# Properties predicted by machine learning for possibly hypothetical materials

Calculations on Bi$_{2}$O$_{3}$-doped SiO$_{2}$ glass (10.5 mol% Bi$_{2}$O$_{3}$) with ML-r²SCAN+rVV10 (remark: a learned potential made the glass) yield a ρ of 3.46 g/cm³.
Calculations on the (111) surface of NbMn6Au in Amm2 with ML-r2SCAN yield a surface energy of 1.72 J m-2.